- ZrNi2Si2/gallium arsenide (110) interface: ML-DFT (r2SCAN) interfacial energy γ 1.14 J/m^2